Fe4Cu2BPt3 (P-3m1) / ML-r2SCAN / plasmonic quality −ε1/ε2 at 633 nm: 0.31
SrAu$_4$In$_2$ (I4/mcm) / ML-r2SCAN / plasmonic quality −ε1/ε2 at 633 nm: 0.32
Ca$_2$Ru$_2$Pd$_3$ (C2/m) / ML-r2SCAN / plasmonic quality −ε1/ε2 at 633 nm: 0.20
HfZrMn$_4$ (I4$_1$/amd) / ML-r2SCAN / plasmonic quality −ε1/ε2 at 633 nm: 0.04
Ca$_4$SiNiBi$_4$Rh$_2$ (Pm) / ML-r²SCAN+rVV10 / plasmonic quality −ε1/ε2 at 633 nm: 0.11
Hf$_2$Re$_4$Si$_5$ (Ibam) / ML-r2SCAN / plasmonic quality −ε1/ε2 at 633 nm: 0.01
GeAu3 (Pm-3m) / ML-r2SCAN / plasmonic quality −ε1/ε2 at 633 nm: 0.44
Ir$_8$As$_2$P (Immm) / ML-r2SCAN / plasmonic quality −ε1/ε2 at 633 nm: 0.00
NiAuIn$_2$ (Imma) / ML-r2SCAN / plasmonic quality −ε1/ε2 at 633 nm: 0.35
NbCo2B4 (Immm) / ML-r2SCAN / plasmonic quality −ε1/ε2 at 633 nm: 0.00
GeCa$_{10}$N$_2$ (Fmmm) / ML-r2SCAN / plasmonic quality −ε1/ε2 at 633 nm: 0.34
IrRu7Se2S14 (Immm) / ML-r2SCAN / plasmonic quality −ε1/ε2 at 633 nm: 0.03
KBa$_4$SrTa$_3$Nb$_3$O$_{18}$ (Pmm2) / ML-r2SCAN / plasmonic quality −ε1/ε2 at 633 nm: 2.04
Mg$_2$Pd$_5$Rh$_5$ (C2/m) / ML-r2SCAN / plasmonic quality −ε1/ε2 at 633 nm: 0.75
Lu4Ni13N4 (Cmmm) / ML-r2SCAN / plasmonic quality −ε1/ε2 at 633 nm: 0.09
Mg$_2$ZnIn$_2$Ag$_2$Ir$_3$ (Pm) / ML-r2SCAN / plasmonic quality −ε1/ε2 at 633 nm: 0.31
VNb$_2$Mo$_2$ (Cmcm) / ML-r2SCAN / plasmonic quality −ε1/ε2 at 633 nm: 0.13
Ba$_2$Pd$_3$In$_4$Sn (P$\bar{4}$m2) / ML-r2SCAN / plasmonic quality −ε1/ε2 at 633 nm: 0.61
Ba$_2$YAg$_3$Sn$_4$ (P$\bar{4}$m2) / ML-r2SCAN / plasmonic quality −ε1/ε2 at 633 nm: 0.05
La$_2$Pt$_{17}$ (R$\bar{3}$m) / ML-r2SCAN / plasmonic quality −ε1/ε2 at 633 nm: 0.41
Ti$_4$Al$_{12}$Zn$_3$Ni$_2$ (Fmmm) / ML-r2SCAN / plasmonic quality −ε1/ε2 at 633 nm: 0.01
NdMo$_5$ (P6/mmm) / ML-r2SCAN / plasmonic quality −ε1/ε2 at 633 nm: 0.12
LaO3 (R-3m) / ML-r2SCAN / plasmonic quality −ε1/ε2 at 633 nm: 0.16
Cr3Mo2Ir3 (Immm) / ML-r2SCAN / plasmonic quality −ε1/ε2 at 633 nm: 0.04
Pu5Ir3 (P63/mcm) / ML-r2SCAN / plasmonic quality −ε1/ε2 at 633 nm: 0.06
Li3PdCu3 (P63/m) / ML-r2SCAN / plasmonic quality −ε1/ε2 at 633 nm: 0.87
CaRhPt (Imma) / ML-r2SCAN / plasmonic quality −ε1/ε2 at 633 nm: 0.66
Mg$_9$In$_2$Fe$_2$Au$_3$ (P4/mnc) / ML-r2SCAN / plasmonic quality −ε1/ε2 at 633 nm: 0.60
YCu$_8$Hf$_3$ (R3m) / ML-r2SCAN / plasmonic quality −ε1/ε2 at 633 nm: 0.40
Y2CuNi4Pd5Pt2 (P4/mmm) / ML-r2SCAN / plasmonic quality −ε1/ε2 at 633 nm: 0.15
CaAu$_9$Hg$_2$ (R$\bar{3}$m) / ML-r2SCAN / plasmonic quality −ε1/ε2 at 633 nm: 0.73
YAl$_7$ (Fm$\bar{3}$m) / ML-r2SCAN / plasmonic quality −ε1/ε2 at 633 nm: 0.76